Surrogate-model predictions

| formula | symmetry | case | functional | remark | 0/-2 thermodynamic level (from VBM) [eV] |
|---|---|---|---|---|---|
| monoclinic HfO2 | P21/c | interstitial N and an extra Li atom between lattice sites on neighbouring sites | ML-predicted HSE06 | shallow levels aren't counted | 3.43 |